None of the values below was calculated or measured; each is a machine-learned estimate of what the named method would yield. Some random noise has been added.

The E_bind (> 0 is attractive) for neutral pair from neutral constituents obtained with ML-estimated HSE06 for the Pd–vacancy complex (Pd(Ga)–v(Sb)) in zincblende gallium antimonide is 1.7 eV.
Density functional theory with ML-estimated HSE06 puts the complex binding energy for neutral defects (energy released on pairing) for the Auᵢ–Cd(Si) center in hafnium silicate (I4₁/amd, #141) at about 4.25 eV.
ML-estimated HSE06 | a defect pair of As incorporated on the Te sublattice and a Te-site vacancy in CdTe | binding energy (positive if they attract) (between neutral defects) | 1.3 eV
For Zr in an interstitial position complexed with Cl in an interstitial position in 4H-SiC (P6<sub>3</sub>mc, no. 186), the ML-estimated HSE06 binding energy (positive if they attract) (between neutral defects) is 2.1 eV.
Evaluating the binding energy of the complex (isolated defects minus complex) for neutral pair from neutral constituents for interstitial Pd next to interstitial Ru in cubic BAs (F-43m) with ML-estimated HSE06 gives 1.8 eV.
In the case of Br on O's site next to interstitial Zn in MgO (Fm-3m), the binding energy E_b (neutral pair from neutral constituents, energy cost of separating the pair) from ML-estimated HSE06 is 0.3 eV.
Applied to Al on the In site neighboring Ta on the In site in cubic In₂O₃, ML-estimated HSE06 gives the binding energy Eb (positive if bound) for neutral pair from neutral constituents as 0.2 eV.
For a vacancy of P next to Be on Ga's site in zinc-blende GaP (F-43m), we find the ML-estimated HSE06 binding energy of the complex (> 0 is attractive) for neutral pair from neutral constituents to be 2.6 eV.
